Surrogate-model predictions

| Compound | Theory | Remark | Work of separation [J/m²] |
|---|---|---|---|
| MgCu₂ (111)/CsCuO (110) stack | ML-estimated r2SCAN+rVV10 | this method failed a lab check: work of separation | 0.46 |
| Fd-3m LuRh2(100) on Cmcm TiSi2(021) | ML-estimated r2SCAN+rVV10 | - | 3.98 |